Machine-learning estimates, not calculations

{"compound": "Pm-3m TiRu(111) on Fm-3m CoSi2(111)", "method": "surrogate r2SCAN+rVV10", "work of separation W_sep [J m⁻²]": 4.19}
{"compound": "BaPd(010) [Cmcm]/MgF₂(101) [P4₂/mnm] stack", "method": "surrogate r2SCAN+rVV10", "remark": "this method failed a lab check: work of separation", "work of separation W_sep [J m⁻²]": 0.54}
{"compound": "LaPt₂(110) [Fd3̄m]/TiW(110) [Fd3̄m] [bcc (110)] stack", "method": "surrogate r2SCAN+rVV10", "work of separation W_sep [J m⁻²]": 3.84}
{"compound": "CrB₄(101) [Pnnm]/CuAlO₂(101̄0) [P6₃/mmc] stack", "method": "surrogate r2SCAN+rVV10", "remark": "this method failed a lab check: work of separation", "work of separation W_sep [J m⁻²]": 1.13}
{"compound": "Mg(101̄0) [P6₃/mmc]/FeRh(110) [Pm3̄m] stack", "method": "surrogate r2SCAN+rVV10", "work of separation W_sep [J m⁻²]": 2.45}
{"compound": "I4/mmm In(101) on Fm-3m ZrB12(111)", "method": "surrogate r2SCAN+rVV10", "work of separation W_sep [J m⁻²]": 1.98}
{"compound": "V₃Sn(110) [Pm3̄n]/SiO₂(100) [P4₁2₁2] stack", "method": "surrogate r2SCAN+rVV10", "remark": "this method failed a lab check: work of separation", "work of separation W_sep [J m⁻²]": 3.55}
{"compound": "Y₂BiO₂(101) [I4/mmm]/ZrB₂(112̄0) [P6/mmm] stack", "method": "surrogate r2SCAN+rVV10", "work of separation W_sep [J m⁻²]": 1.79}
{"compound": "Pm-3m TmIn3(110) on C2/m Lu2Si2O7(010)", "method": "surrogate r2SCAN+rVV10", "remark": "this method failed a lab check: work of separation", "work of separation W_sep [J m⁻²]": 1.43}
{"compound": "CuAu(101) [P4/mmm]/Ti₂AlN(101̄0) [P6₃/mmc] stack", "method": "surrogate r2SCAN+rVV10", "work of separation W_sep [J m⁻²]": 2.45}
{"compound": "Mo₂B(101) [I4/mcm]/TaO₂(110) [P4₂/mnm] stack", "method": "surrogate r2SCAN+rVV10", "work of separation W_sep [J m⁻²]": 2.48}
{"compound": "Nb₂GaC(0001) [P6₃/mmc]/NiAl(110) [Pm3̄m] stack", "method": "surrogate r2SCAN+rVV10", "work of separation W_sep [J m⁻²]": 4.33}
{"compound": "ScRh₃(100) [Pm3̄m]/WS₂(0001) [P6₃/mmc] stack", "method": "surrogate r2SCAN+rVV10", "remark": "this method failed a lab check: work of separation", "work of separation W_sep [J m⁻²]": 1.64}
{"compound": "YPt₃(110) [Pm3̄m]/Sr₂SnS₄(010) [Ama2] stack", "method": "surrogate r2SCAN+rVV10", "remark": "this method failed a lab check: work of separation", "work of separation W_sep [J m⁻²]": 1.67}
{"compound": "Nb₂GaC(0001) [P6₃/mmc]/Ge(100) [Fd3̄m] stack", "method": "surrogate r2SCAN+rVV10", "remark": "this method failed a lab check: work of separation", "work of separation W_sep [J m⁻²]": 3.18}
{"compound": "I41/amd WB(001) on I-42d SiO2(110)", "method": "surrogate r2SCAN+rVV10", "remark": "this method failed a lab check: work of separation", "work of separation W_sep [J m⁻²]": 1.55}